double perovskite Sr2BiYO6
functional: ML-DFT (r2SCAN)
ε_s: 18.3

Sc8GeAs5 in I-4, tetragonal
functional: ML-DFT (r2SCAN)
ΔH_f: -1.27 eV/atom

X1 oxyorthosilicate-structured La2SiO5(−101) covered by Ga(010)
functional: ML-r2SCAN+rVV10 with HSE06 band edges
φ_Bn: 2.64 eV

B16Ru7Pt in R3m, rhombohedral
functional: ML-DFT (r2SCAN)
plasma frequency: 3.33 eV

I4/mmm Ca2ZnN2(110) on Fm-3m NaF(100)
functional: ML-r2SCAN+rVV10 with HSE06 band edges
VBO (Ca2ZnN2 − NaF): 5.48 eV

amorphous SiO2/HfO2 interface modified by an oxide layer of 75 at.% Eu and 25 at.% Lu on a cation basis
functional: ML-DFT (r2SCAN)
remark: a learned potential made the glass; this method failed a lab check; the HfO2 is largely crystalline
threshold voltage shift: -0.379 V

AlGeTe3 in R-3, rhombohedral
functional: ML-r2SCAN and r2SCAN+rVV10
ε_s: 14.3

CaMnHf2Se6 in C2/m
functional: ML-DFT (r2SCAN)
ΔH_f: -1.56 eV/atom

CrIrO in P213, cubic, neutral vacancy on the iridium sublattice (V_Ir), Ir-rich
functional: ML-DFT (r2SCAN)
defect formation enthalpy ΔH_f: 0.98 eV

CaCoRhCu in Pmmm
functional: ML-DFT (r2SCAN)
G-modulus: 43.0 GPa

CdHgGeS4 in I-42m, neutral S vacancy, S-rich
functional: ML-DFT (r2SCAN)
defect formation enthalpy ΔH_f: 1.75 eV

LiSnP in F-43m, cubic, neutral vacancy on the lithium sublattice (V_Li), Li-rich
functional: ML-DFT (r2SCAN)
defect formation enthalpy ΔH_f: 1.55 eV

CeOs4P12 in Im-3
functional: ML-DFT (r2SCAN)
effective mass of electrons: 5.8 m_e

In0.625Al0.375As0.625Sb0.375/In0.25Al0.0625Ga0.6875As0.1875Sb0.8125, strained to MgSe0.1875Te0.8125 (110)
functional: ML-HSE06 + SOC
remark: this method failed a lab check
CBO (In0.25Al0.0625Ga0.6875As0.1875Sb0.8125 − In0.625Al0.375As0.625Sb0.375): 0.09 eV

LiLuTi2O6 in R3, rhombohedral
functional: ML-DFT (r2SCAN)
clamped-ion permittivity ε_∞ computed with the r2SCAN functional: 4.93

SrO-terminated cubic perovskite-structured SrTiO3(001) covered by Ir(111)
functional: ML-r2SCAN+rVV10 with HSE06 band edges
φ_Bn: 1.84 eV

amorphous La2O3-HfO2-Al2O3-MgO (molar ratio 24.8:34:17:24.1)
functional: ML-r2SCAN+rVV10
remark: a learned potential made the glass
density (d): 6.08 g cm⁻³

TaSe in R-3m, rhombohedral, neutral vacancy on the tantalum sublattice (V_Ta), Ta-rich
functional: ML-r2SCAN+rVV10
defect formation enthalpy ΔH_f: 2.13 eV

ScPd2In2 in P-3m1, trigonal
functional: ML-DFT (r2SCAN)
plasma frequency: 4.82 eV

CsReBr4 in Pbca, orthorhombic
functional: ML-r2SCAN and r2SCAN+rVV10
ε_s: 5.85

Ca3Ta2O8 in Cmce, orthorhombic, at 300 K
functional: ML-DFT (r2SCAN)
isotopically pure lattice thermal conductivity: 4.6 W m-1 K-1

orthorhombic perovskite-structured NaTaO3(010) covered by CoAl(110)
functional: ML-r2SCAN+rVV10 with HSE06 band edges
φ_Bn: 0.42 eV

β-Ga1.25Al0.75O3/β-AlGa0.5In0.5O3, strained to β-Al0.25Ga1.75O3 (001)
functional: an ML model of a dielectric-dependent hybrid + SOC
remark: this method failed a lab check
CBO (β-AlIn0.5Ga0.5O3 − β-Al0.75Ga1.25O3): -0.53 eV

fcc Al, Pt at infinite dilution
functional: ML-DFT (r2SCAN)
solution energy relative to the elemental solute: -2.11 eV

Cmce FeSi2(010) on F-43m CdSe(110)
functional: ML-r2SCAN+rVV10 with HSE06 band edges
VBO (FeSi2 − CdSe): 1.06 eV

Hf3TaAl2N2(10-13) surface in P3m1, trigonal
functional: ML-DFT (LDA)
surface energy σ: 2.23 J/m2

Mg2SSe(11-20) surface in R3m, rhombohedral
functional: an ML model of the study of adsorption in HSE06+D4 (starting from r2SCAN+rVV10's structures)
energy of adsorption of CO from the D4-corrected HSE06 hybrid functional: -0.50 eV

InAg7Ga4 in P-3m1, trigonal
functional: ML-DFT (r2SCAN)
plasma frequency: 7.19 eV

MgAs4 in P41212, tetragonal, oxygen on the arsenic site (O_As)
functional: ML-DD-RSH-CAM
remark: further charges may be stable
donor level (+1/0) above E_v: 0.33 eV

Pnma Ca3SiO(100) on P-4m2 AlInAs2(100) [zincblende (110)]
functional: ML-r2SCAN+rVV10 with HSE06 band edges
VBO (Ca3SiO − AlInAs2): 0.86 eV

CsClOF4 in Pnma, orthorhombic
functional: ML-DFT (r2SCAN)
clamped-ion permittivity ε_∞ computed with the r2SCAN functional: 2.20

ZnGaPS in P3m1, trigonal
functional: ML-DFT (r2SCAN)
bulk modulus K: 82 GPa